Estimates, from a fitted model

# ML-estimated highest optical phonon frequency [cm⁻¹]; ML-estimated atomic volume Ω [Å^3]
Tb₀.₉₂Ce₀.₀₈YV₂O₈ is 895 13.56
YCr3Al3.5Sc0.5O12 is 798 9.56
Na₂MnH₉ is 2005 9.71
ScCoO₃ is 690 9.44
CrGeIn₃ is 246 21.6
YWN₃ is 957 14.26
Cr₂Fe₄Bi₃O₁₃ is 721 12.28
H₅Rb₃Zn is 1330 20.6
MnHTe2 is 956 22.5
CsAuB2 is 1232 22.8
Ti₀.₆Fe₁.₄O₃ is 727 10.82
K₂YbTaAs₂O₈ is 890 15.67
Y₄FeSb₂S₁₀ is 370 21.8
CaReH₉ is 2088 9.06
Ni₀.₄₈₁Fe₂.₄₈₈₉Pr₀.₀₂₅₁O₄ is 677 10.24
Cu2SiO4 (Fd-3m) is 907 9.96